# Approximate values from a learned model for known or invented materials

Calculations on melt-quenched amorphous Hf–Al–Zr–O–N (21.8 at.% Hf, 9.1 at.% Al, 8.7 at.% Zr, 32 at.% O and 28.4 at.% N) with ML-r2SCAN with HSE06's shift (remark: a learned potential made the glass; this method failed a lab check) yield a predicted Tauc-plot optical bandgap of 3.3 eV.
Calculations on Ba3Y2WO9 (Immm) with ML-r2SCAN yield a bulk modulus of 132 GPa.
With ML-r2SCAN, we obtain for Hf3CrN6 (Cmc21) an average lattice thermal conductivity κL at room temperature without isotope scattering (Boltzmann transport equation, r2SCAN) of 6 W m-1 K-1.
Calculations on a film of HfSi on β-Ga2O3(001) with ML-r2SCAN yield an interface energy of -1.5 J m-2.